Properties predicted by machine learning for real and hypothetical materials:

InP(100) with a Cu2GeSe3(010) overlayer by ML-r2SCAN+rVV10 (remark: this method failed a lab check) → work of separation 1.19 J/m²
Hf3Si2(100) with a rock-salt NbN(100) overlayer, fit 4 by ML-r2SCAN+rVV10 (remark: this method failed a lab check) → work of separation 2.87 J/m²
W2C(111) with a body-centered cubic W(100) overlayer by ML-r2SCAN+rVV10 (remark: this method failed a lab check) → work of separation 6.53 J/m²
tetragonal BaTiO3(100) with an IrP3(100) overlayer by ML-r2SCAN+rVV10 (remark: this method failed a lab check) → work of separation 1.08 J/m²
R-3m HgIn(01-12) on I-42d CdSiAs2(101) by ML-r2SCAN+rVV10 (remark: this method failed a lab check) → work of separation 0.82 J/m²
SrAgP(10-10) with a PdCu3(111) overlayer by ML-r2SCAN+rVV10 (remark: this method failed a lab check) → work of separation 1.67 J/m²
Pnma NiGe(001) on I4/mcm AgAuF4(100) by ML-r2SCAN+rVV10 (remark: this method failed a lab check) → work of separation 2.07 J/m²
I4/mmm Ba4Sb2O(001) on I41/amd HfS2(112) by ML-r2SCAN+rVV10 (remark: this method failed a lab check) → work of separation 0.64 J/m²